Neither calculated nor measured, every value below is a machine-learned model's estimate of what the named method would find. Some random noise has been added.

For the segregation energy (final minus initial energy as the dopant leaves the semiconductor interior for the best interface site) for the S_Si substitutional defect at an interface site in the NbO/Si(111) stack (remark: an idealized interface), the ML-predicted r2SCAN value is -2.83 eV.
With the ML-predicted r2SCAN functional, the bulk-to-interface transfer energy (dopant energy at the best interface site minus that in the semiconductor) for tellurium on the Si sublattice located at the Si(110)/Hf5Ge3 boundary (remark: an idealized interface) works out to about -2.26 eV.
Result for the Tm0.9Zn0.1O1.45/Ge(001) interface with phosphorus at a site normally held by Ge (remark: an idealized interface; a learned potential made the glass), ML-predicted r2SCAN level, solute segregation energy (energy with the dopant at its preferred interface site less that with it in the semiconductor): -3.2 eV.
ML-predicted r2SCAN solute segregation energy (energy with the dopant at its preferred interface site less that with it in the semiconductor) for an interstitial silver atom at the NiGe/SiGe(110) interface (remark: an idealized interface): -1.95 eV.
System: interstitial boron sitting between the Mo3Si film and the Si(111) surface (remark: an idealized interface); functional: ML-predicted r2SCAN; interface segregation energy: -3.5 eV.
For substitutional sulfur on the Si site at the Si(001) face beneath a layer of PdAs2 (remark: an idealized interface), the segregation energy per dopant atom expected from ML-predicted r2SCAN is about -2.2 eV.
If you need the best-site segregation energy (interface minus semiconductor interior) for an interstitial chromium atom at the Si(110) face beneath a layer of ZrMo2 (relaxed from COD 1522745) (remark: an idealized interface), ML-predicted r2SCAN gives -3.0 eV.
For antimony on the Si sublattice at an interface site in the Al/SiGe(001) stack (remark: an idealized interface), ML-predicted r2SCAN gives the interfacial segregation energy (energy at the preferred interface site, taking the semiconductor interior as zero) as about -0.63 eV.
Density functional theory with ML-predicted r2SCAN puts the interfacial dopant segregation energy for tin at a site normally held by Ge at the interface of Cu on Ge(110) (remark: an idealized interface) at about -0.2 eV.
Next is one silver atom in an interstitial position at the interface between Hf3Ge2 and Si(001) (remark: an idealized interface), where ML-predicted r2SCAN puts the segregation energy (final minus initial energy as the dopant leaves the semiconductor interior for the best interface site) at -1.4 eV.
The table lists the ML-predicted r2SCAN segregation energy (negative when the best interface site is more stable than a site inside the semiconductor) for one phosphorus atom in place of a host Si atom in the interfacial region of Cu (fcc)/Si(110) (remark: an idealized interface) as about -0.51 eV.
